Surrogate-model predictions

Formula & Theory & Remark & Interface separation energy [J/m^2] \\
\hline
cubic Fe(110)/4H SiC(0001)A interface & ML-predicted r²SCAN+rVV10 & this method failed a lab check: work of separation & 4.43 \\